Estimated by a model fitted to DFT

Q: What does surrogate HSE06 give for interstitial Cr next to interstitial F in monoclinic HfO2 (P21/c) (remark: shallow levels aren't counted)?
A: The (+3/+2) charge transition level below the CBM is 4.53 eV.

Q: What does ML-predicted HSE06 give for antisite Si on the N sublattice adjacent to a Sn atom occupying a Si lattice site in beta-Si<sub>3</sub>N<sub>4</sub> (P6<sub>3</sub>/m, No. 176) (remark: shallow levels aren't counted)?
A: The (+1/-1) charge transition level below the CBM is 3.16 eV.

Task: estimate the ML-estimated HSE06 result for B on La's site next to interstitial Na in hexagonal La2O3 (P-3m1) (remark: shallow levels aren't counted).
Answer: (-2/-3) charge transition level below the CBM 0.32 eV

Task: estimate the ML-predicted HSE06 result for Ag on Sr's site next to Zr on Sr's site in tetragonal SrTiO3 (I4/mcm) (remark: shallow levels aren't counted).
Answer: (+3/+2) charge transition level below the CBM 2.97 eV

Task: estimate the ML-HSE06 result for a Te atom occupying a P lattice site adjacent to a Mn interstitial in InP (remark: shallow levels aren't counted).
Answer: (+2/+1) charge transition level below the CBM 0.68 eV

Q: What does ML-HSE06 give for a Cd atom occupying a Zn lattice site adjacent to a F atom occupying a Se lattice site in ZnSe (remark: shallow levels aren't counted)?
A: The (+1/-1) charge transition level below the CBM is 0.23 eV.

Q: What does surrogate HSE06 give for K on a lattice site adjacent to a Mn interstitial in diamond (C) (remark: shallow levels aren't counted)?
A: The (-1/-2) charge transition level below the CBM is 1.5 eV.

Q: What does ML-HSE06 give for Ge on Al's site next to K on Al's site in wurtzite AlN (P63mc) (remark: shallow levels aren't counted)?
A: The (0/-1) charge transition level below the CBM is 4.04 eV.

Q: What does ML-HSE06 give for an Ag atom occupying a Ga lattice site adjacent to a B atom occupying a Zn lattice site in ZnGaInO<sub>4</sub> (P2/m, No. 10) (compositionally ordered alloy) (remark: shallow levels aren't counted)?
A: The (0/-1) charge transition level below the CBM is 1.69 eV.

Task: estimate the ML-predicted HSE06 result for a C atom occupying an O lattice site adjacent to a Ga atom occupying a Sn lattice site in alpha-SnO (P4/nmm, No. 129) (remark: shallow levels aren't counted).
Answer: (+3/-1) charge transition level below the CBM 0.01 eV

Task: estimate the surrogate HSE06 result for C on W's site next to interstitial O in 2H-WSe2 (P63/mmc) (remark: shallow levels aren't counted).
Answer: (0/-1) charge transition level below the CBM 0.74 eV

Q: What does ML-estimated HSE06 give for a S atom occupying an O lattice site adjacent to a Co interstitial in MgO (remark: shallow levels aren't counted)?
A: The (+2/+1) charge transition level below the CBM is 3.48 eV.

Q: What does ML-estimated HSE06 give for Cd on Ga's site next to interstitial Na in beta-Ga2O3 (C2/m) (remark: shallow levels aren't counted)?
A: The (+2/+1) charge transition level below the CBM is 3.9 eV.

Task: estimate the ML-predicted HSE06 result for Cd on Ga's site next to interstitial F in zinc-blende GaAs (F-43m) (remark: shallow levels aren't counted).
Answer: (0/-2) charge transition level below the CBM 0.82 eV

Task: estimate the ML-predicted HSE06 result for Re on Sn's site next to Zn on Sn's site in rutile SnO2 (P42/mnm) (remark: shallow levels aren't counted).
Answer: (+1/0) charge transition level below the CBM 0.36 eV

Task: estimate the ML-HSE06 result for Fe on Ga's site next to interstitial Cr in wurtzite GaN (P63mc) (remark: shallow levels aren't counted).
Answer: (+2/+1) charge transition level below the CBM 2 eV

Task: estimate the ML-estimated HSE06 result for a Cl interstitial adjacent to a Cr interstitial in cubic In<sub>2</sub>O<sub>3</sub> (remark: shallow levels aren't counted).
Answer: (+2/+1) charge transition level below the CBM 0.58 eV

Q: What does ML-predicted HSE06 give for an In atom occupying a Zr lattice site adjacent to a Na atom occupying a Zr lattice site in baddeleyite (ZrO<sub>2</sub>) (remark: shallow levels aren't counted)?
A: The (-1/-2) charge transition level below the CBM is 4.1 eV.

Q: What does ML-estimated HSE06 give for a missing As atom adjacent to a Co interstitial in cubic BAs (F-43m, No. 216) (remark: shallow levels aren't counted)?
A: The (+1/0) charge transition level below the CBM is 1.46 eV.

Q: What does ML-estimated HSE06 give for a F atom occupying a P lattice site adjacent to a Na atom occupying a Ga lattice site in GaP (remark: shallow levels aren't counted)?
A: The (0/-1) charge transition level below the CBM is 0.62 eV.

Q: What does surrogate HSE06 give for a B atom occupying a Ge lattice site adjacent to a Cd atom occupying a Ge lattice site in α-quartz GeO<sub>2</sub> (P3<sub>1</sub>21, No. 152) (remark: shallow levels aren't counted)?
A: The (-1/-2) charge transition level below the CBM is 2.68 eV.

Q: What does ML-predicted HSE06 give for Bi on a lattice site adjacent to a vanadium interstitial in Ge (remark: shallow levels aren't counted)?
A: The (+2/+1) charge transition level below the CBM is 0.4 eV.